Estimates, from a fitted model

The ML-estimated high-frequency dielectric constant of K$_{2}$Er$_{2}$CdTe$_{5}$ is close to 6.0.